Estimated by a model fitted to DFT

rutile TiO2, +1 state of As_O with a neighbouring V_O by ML-predicted HSE06 -> migration barrier 1.84 eV